Surrogate-model predictions

- tetragonal Mo₃B₂(201) grown on rhombohedral CuCrO₂(11̄02): ML-predicted r²SCAN+rVV10 (remark: this method failed a lab check: work of separation) work of separation W_sep 1.9 J/m2
- tetragonal NbGa₃(001) grown on orthorhombic Pd₃Te₂(010): ML-predicted r²SCAN+rVV10 work of separation W_sep 2.1 J/m2
- La(111) on HfO2(101) (tetragonal zirconia structure): ML-predicted r²SCAN+rVV10 (remark: this method failed a lab check: a work of adhesion's change between two substrates) work of separation W_sep 1.5 J/m2
- rhombohedral RbIO₃(112̄0) grown on tetragonal HgCdTe₂(112) [zincblende (110)]: ML-predicted r²SCAN+rVV10 work of separation W_sep 0.4 J/m2
- hexagonal Zr₅Al₃C(101̄1) grown on cubic Ir(111): ML-predicted r²SCAN+rVV10 work of separation W_sep 4.7 J/m2
- ZnAl₂O₄(001) (spinel type) with a Sc(0001) overlayer: ML-predicted r²SCAN+rVV10 (remark: this method failed a lab check: a work of adhesion's change between two substrates) work of separation W_sep 1.9 J/m2
- hexagonal WC(101̄1) grown on cubic LiGa(111): ML-predicted r²SCAN+rVV10 work of separation W_sep 2.5 J/m2
- tetragonal La₂BiO₂(101) grown on hexagonal Dy(0001): ML-predicted r²SCAN+rVV10 work of separation W_sep 2 J/m2